These calculated values have been blurred a little, so none is exact

hexagonal boron nitride, Mg incorporated on the B sublattice adjacent to the H interstitial (Mg$_\text{B}$–H$_\text{i}$) by approximate HSE06 => trap level E$_t$ − E$_v$ (1+/0) 0.67 eV
monoclinic hafnium(IV) oxide (P2$_1$/c), Sc incorporated on the Hf sublattice adjacent to Ta incorporated on the Hf sublattice (Sc$_\text{Hf}$–Ta$_\text{Hf}$) by approximate HSE06 => trap level E$_t$ − E$_v$ (0/1−) 4.8 eV
monoclinic gallium sesquioxide, C incorporated on the O sublattice adjacent to S incorporated on the O sublattice (C$_\text{O}$–S$_\text{O}$) by approximate HSE06 (remark: C_O–S_O(+6) may not be converged; C_O–S_O(+4) may not be converged; the host may rearrange around C_O–S_O(+4); the host may rearrange around C_O–S_O(+6)) => trap level E$_t$ − E$_v$ (6+/4+) 1.77 eV
C (Fd-3m), As on C's site next to As on C's site by approximate HSE06 (remark: As_C–As_C(0) has rearranged away from the named sites; the host may rearrange around As_C–As_C(0); As_C–As_C(0) may not be converged; As_C–As_C(-1) has rearranged away from the named sites; the host may rearrange around As_C–As_C(-1); As_C–As_C(-1) may not be converged) => trap level E$_t$ − E$_v$ (0/1−) 4.01 eV